Estimated by a model fitted to DFT

orthorhombic Si2N2O(110)/antiperovskite Sr3BiN(110) interface / surrogate r²SCAN+rVV10 / interfacial work of separation 1.78 J m⁻²
rhombohedral SrSn2As2(0001)/cubic TbHg(100) interface / surrogate r²SCAN+rVV10 / interfacial work of separation 1.65 J m⁻²
orthorhombic PtGe2(110)/cubic ScF3(100) interface / surrogate r²SCAN+rVV10 (remark: this method failed a lab check: work of separation) / interfacial work of separation 0.38 J m⁻²
rock-salt NdSb(100)/rhombohedral Bi2Te3(0001) interface / surrogate r²SCAN+rVV10 (remark: this method failed a lab check: work of separation) / interfacial work of separation 0.41 J m⁻²